ML-r2SCAN meta-GGA gives a largely disordered Ta3Be gate electrode on amorphous HfO2 (remark: a learned potential made the glass; this method failed a lab check) an effective metal work function of 3.72 eV. ML-r2SCAN meta-GGA gives the (010) surface of SrAlSb2 (space group C2/c) (from the bulk band edges) a valence band maximum below the vacuum level of 3.89 eV.